Crystal & Method & Remark & Electron barrier from the first layer into the second [eV] \\
\hline
β-(AlxGa1−x)2O3 (x = 0.25)/β-Al0.75In0.5Ga0.75O3 heterojunction on β-In0.25Ga1.75O3(001) & an ML model of a dielectric-dependent hybrid + spin-orbit coupling & this method failed a lab check & -0.20 \\
BaxSr1−xZrO3 (x = 0.5)/YLuO3 heterojunction on BaSn0.5Ti0.5O3(001) & an ML model of a dielectric-dependent hybrid + spin-orbit coupling & this method failed a lab check & 1.68 \\
β-(AlxGa1−x)2O3 (x = 0.375)/β-(InxGa1−x)2O3 (x = 0.125) heterojunction on β-In0.25Ga1.75O3(−201) & an ML model of a dielectric-dependent hybrid + spin-orbit coupling & this method failed a lab check & -0.55 \\
YxBi1−xScO3 (x = 0.5)/BaTiO3 heterojunction on SrTiO3(001) & an ML model of a dielectric-dependent hybrid + spin-orbit coupling & this method failed a lab check & -1.81 \\
LaLuxY1−xO3 (x = 0.75)/LaGaxSc1−xO3 (x = 0.25) heterojunction on NaNbO3(001) & an ML model of a dielectric-dependent hybrid + spin-orbit coupling & this method failed a lab check & -0.51 \\
SrZrO3/KTaO3 heterojunction on SrTiO3(001) & an ML model of a dielectric-dependent hybrid + spin-orbit coupling & this method failed a lab check & -1.94 \\
β-(AlxIn1−x)2O3 (x = 0.75)/β-AlGaO3 heterojunction on β-Al0.25In0.25Ga1.5O3(010) & an ML model of a dielectric-dependent hybrid + spin-orbit coupling & this method failed a lab check & 0.22 \\
LaxBi1−xScO3 (x = 0.5)/BaTiO3 heterojunction on SrHf0.25Ti0.75O3(001) & an ML model of a dielectric-dependent hybrid + spin-orbit coupling & this method failed a lab check & -1.33 \\
AgNbO3/BaxCa1−xTiO3 (x = 0.5) heterojunction on KTa0.75Nb0.25O3(001) & an ML model of a dielectric-dependent hybrid + spin-orbit coupling & this method failed a lab check & 0.53 \\
PbTiO3/NaTa0.25Sb0.75O3 on Ca0.5Pb0.5Zr0.5Sn0.5O3(001) & an ML model of a dielectric-dependent hybrid + spin-orbit coupling & this method failed a lab check & -0.45 \\
CaTiO3/K0.5Ag0.5Ta0.5Nb0.5O3 heterojunction on PrScO3(001) & an ML model of a dielectric-dependent hybrid + spin-orbit coupling & this method failed a lab check & -0.41 \\
β-(InxGa1−x)2O3 (x = 0.25)/β-(AlxGa1−x)2O3 (x = 0.125) heterojunction on β-Al0.75In0.25GaO3(010) & an ML model of a dielectric-dependent hybrid + spin-orbit coupling & this method failed a lab check & 0.74 \\